Surrogate-model predictions for real and hypothetical materials (not first-principles results)

amorphous Si54B19Te27 | ML-r2SCAN meta-GGA (remark: a learned potential made the glass) | low-frequency dielectric constant: 15.8
amorphous Y₀.₅₁Mg₀.₄₉O₁.₂₅ | ML-r2SCAN meta-GGA (remark: a learned potential made the glass) | low-frequency dielectric constant: 15.3
amorphous W₀.₄₄B₀.₃₃Si₀.₂₃O₂.₂₇ | ML-r2SCAN meta-GGA (remark: a learned potential made the glass) | low-frequency dielectric constant: 6.44
amorphous Ge23Si4S73 | ML-r2SCAN meta-GGA (remark: a learned potential made the glass) | low-frequency dielectric constant: 5.37
amorphous Ga39S5Se34Te22 | ML-r2SCAN meta-GGA (remark: a learned potential made the glass) | low-frequency dielectric constant: 13.4
amorphous Ge₀.₄₃Te₀.₃₂Ga₀.₂₅ | ML-r2SCAN meta-GGA (remark: a learned potential made the glass) | low-frequency dielectric constant: 20.0
amorphous Si₀.₃₈Ta₀.₃₇Zr₀.₁₅Al₀.₁O₂.₁₄ | ML-r2SCAN meta-GGA (remark: a learned potential made the glass) | low-frequency dielectric constant: 9.9
amorphous Si59Zn41 oxynitride with 53% N | ML-r2SCAN meta-GGA (remark: a learned potential made the glass) | low-frequency dielectric constant: 9.3